calcium hexafluorophosphate (P-4m2, tetragonal) by ML-r2SCAN+rVV10 and r2SCAN -> max. polar LO freq. 980 cm⁻¹
NiMn₃O₇ (R-3c, rhombohedral), at 300 K by ML-r2SCAN+U -> % of heat-carrying phonon scattering from 4ph processes 3.11